Cu2Ni8RuPt9 (space group R3m) by ML-r2SCAN => estimated VBM–CBM gap 0.00 eV
Ag(111)/SiC2N4(111) interface by ML-r2SCAN+rVV10 with HSE06 band edges (remark: this method failed a lab check) => φBn 3.22 eV
amorphous Ge44Sn43W13 oxide by ML-r2SCAN with HSE06's shift (remark: a learned potential made the glass; this method failed a lab check) => estimated band gap energy by the Tauc method 3.62 eV
Pd3O4 (space group Fd-3m, #227), (311) surface plane by ML-r2SCAN => work function 5.54 eV
BeSnAsP (space group I212121), O on As's site by ML-r2SCAN with HSE06 band edges (remark: further charges may be stable) => (0/−) defect level above the top of the valence band 0.40 eV
InxGa1−xAs (x = 0.125)/AlxGa1−xAs (x = 0.1875) heterojunction on a (110) GaAs substrate by ML-HSE06 + SOC (remark: this method failed a lab check) => VBM of the first layer relative to the second layer 0.18 eV
Al3La3Sr2BaO12 (space group I4mm, #107) by ML-r2SCAN => estimated VBM–CBM gap 3.22 eV
MgPdTeO6 (space group P-31c), interstitial O by ML-HSE06 (remark: further charges may be stable) => (+/0) defect level above the top of the valence band 1.05 eV
amorphous 48HfO2·42SiO2·10MgO by ML-r2SCAN (remark: a learned potential made the glass) => DC dielectric constant 10.4
a-Si0.63Y0.21Al0.11Ti0.05O1.705N0.09 by an ML model of a learned potential => ρ_mass 2.98 g/cm³
lanthanum oxytelluride (La2O2Te) (space group I4/mmm, #139), (103) surface plane, from the bulk band edges by ML-HSE06 => ionisation energy 4.42 eV
TiH2(101)/BP(111)A interface, fit 4 by ML-r2SCAN+rVV10 with HSE06 band edges (remark: this method failed a lab check) => φBn 0.94 eV
GaAs/In0.625Ga0.375P on InP(001) by ML-HSE06 + SOC (remark: this method failed a lab check) => VBM of the first layer relative to the second layer 0.46 eV
β-In0.25Ga1.75O3/β-Al0.75Ga1.25O3 on β-Al1.5In0.5O3(−201) by an ML model of a dielectric-dependent hybrid + SOC (remark: this method failed a lab check) => CBM of the second layer relative to the first layer 0.59 eV
amorphous Co66Nb5B29 alloy by ML-r2SCAN (remark: a learned potential made the glass) => formation energy E_f -0.04 eV/atom
Sr4SeO3 (space group C2/m, #12) by ML-r2SCAN+rVV10 => effective mass of a hole (m*h) 1.27 m0
Cr3C2(001)/Bi2Se3O10(100) interface by ML-r2SCAN+rVV10 with HSE06 band edges (remark: this method failed a lab check) => φBn 1.64 eV
Ga8Pt3Au3 (space group Immm, #71), (100) surface plane by ML-r2SCAN => surface energy per unit area 0.89 J/m²
AlMn3B (space group Pm-3m, #221), (210) surface plane by ML-r2SCAN => work function 4.27 eV
Y in contact with amorphous ZrO2, interfacial oxygen 7 nm⁻² by ML-r2SCAN (remark: a learned potential made the glass; this method failed a lab check) => effective work function (EWF) 3.51 eV
Fe2CrSr4AsO10 (space group I4/m, #87), calculated at 300 K by ML-r2SCAN+U => monoisotopic lattice thermal conductivity 3.7 W/m-K
ZnSrOTe (space group Pnma, #62), O self-interstitial, growth conditions most conducive to defect formation by ML-r2SCAN with HSE06 band edges (remark: further charges may be stable) => E_form (EF at midgap) 1.47 eV
PtGe11O24 (space group C2/c, #15), (110) surface plane by ML-r2SCAN => ionisation energy 7.64 eV
amorphous 94.2SiO2·5.8B2O3 by ML-r2SCAN (remark: a learned potential made the glass) => DC dielectric constant 3.69